Machine-learning estimates, not calculations

{"compound": "P63/mmc NiSb(0001) on Fd-3m C(111)", "method": "ML-r2SCAN+rVV10", "remark": "this method failed a lab check: work of separation", "work of separation [J/m²]": 4.21}
{"compound": "orthorhombic LaRhO3(001)/rhombohedral KPrO2(10-14)", "method": "ML-r2SCAN+rVV10", "work of separation [J/m²]": 1.3}
{"compound": "Ag(111)/IrSi(011) (MnP structure) interface", "method": "ML-r2SCAN+rVV10", "remark": "this method has passed no lab check, and failed one on pairs that react", "work of separation [J/m²]": 2.2}
{"compound": "hexagonal Mo2GaC(10-12)/tetragonal CsAgO(110)", "method": "ML-r2SCAN+rVV10", "remark": "this method failed a lab check: work of separation", "work of separation [J/m²]": 1.11}
{"compound": "tetragonal Ni3P(110)/cubic SnTe(100)", "method": "ML-r2SCAN+rVV10", "remark": "this method failed a lab check: work of separation", "work of separation [J/m²]": 1.41}
{"compound": "cubic SrTiO3(110)/tetragonal Cu2ZnSnSe4(100)", "method": "ML-r2SCAN+rVV10", "work of separation [J/m²]": 0.35}
{"compound": "cubic TiRu(111)/cubic ScAl3(111)", "method": "ML-r2SCAN+rVV10", "work of separation [J/m²]": 4}
{"compound": "cubic CsPbBr3(100)/cubic ZnGa2O4(100)", "method": "ML-r2SCAN+rVV10", "work of separation [J/m²]": 1.09}
{"compound": "hexagonal Zr(0001)/hexagonal Tc(10-10)", "method": "ML-r2SCAN+rVV10", "work of separation [J/m²]": 4.86}
{"compound": "cubic YRh2(100)/tetragonal CuBSe2(101)", "method": "ML-r2SCAN+rVV10", "remark": "this method failed a lab check: work of separation", "work of separation [J/m²]": 2.55}
{"compound": "orthorhombic SrSn(111)/orthorhombic W2C(101)", "method": "ML-r2SCAN+rVV10", "work of separation [J/m²]": 2.63}
{"compound": "P4/nmm CuMnAs(001) on P63/mmc PtSn(10-10)", "method": "ML-r2SCAN+rVV10", "work of separation [J/m²]": 2.23}
{"compound": "I4/m Zr5Te4(100) on Cc Cu2SnS3(010)", "method": "ML-r2SCAN+rVV10", "remark": "this method failed a lab check: work of separation", "work of separation [J/m²]": 1.28}
{"compound": "monoclinic V2O5(001)/cubic Cs2GeF6(111)", "method": "ML-r2SCAN+rVV10", "work of separation [J/m²]": 0.14}
{"compound": "cubic ZrW2(110)/cubic YPo(100)", "method": "ML-r2SCAN+rVV10", "work of separation [J/m²]": 2.45}
{"compound": "hexagonal YSi2(11-20)/orthorhombic NiGe(101)", "method": "ML-r2SCAN+rVV10", "work of separation [J/m²]": 2.42}
{"compound": "hexagonal NbSe2(0001)/tetragonal Nb3Si2(100)", "method": "ML-r2SCAN+rVV10", "work of separation [J/m²]": 2.11}
{"compound": "hexagonal AlB2(0001)/orthorhombic SrZnO2(001)", "method": "ML-r2SCAN+rVV10", "remark": "this method failed a lab check: work of separation", "work of separation [J/m²]": 1.6}
{"compound": "tetragonal Mo2N(100)/hexagonal Zr5Si3(10-10)", "method": "ML-r2SCAN+rVV10", "work of separation [J/m²]": 3.68}
{"compound": "Os(0001)/Ti2N(101) (anti-rutile structure) interface", "method": "ML-r2SCAN+rVV10", "remark": "this method has passed no lab check, and failed one on pairs that react", "work of separation [J/m²]": 4.03}
{"compound": "Fd-3m SrPd2(100) on I4/mcm RbN3(001)", "method": "ML-r2SCAN+rVV10", "remark": "this method failed a lab check: work of separation", "work of separation [J/m²]": 0.68}
{"compound": "Im-3m Nb(110) on Imm2 Cu2GeTe3(101)", "method": "ML-r2SCAN+rVV10", "work of separation [J/m²]": 2.69}
{"compound": "I4/mmm Pt2Si(101) on Pnma Ir2Si(001)", "method": "ML-r2SCAN+rVV10", "work of separation [J/m²]": 2.97}
{"compound": "orthorhombic BiGaO3(001)/cubic MnS(100)", "method": "ML-r2SCAN+rVV10", "work of separation [J/m²]": 0.97}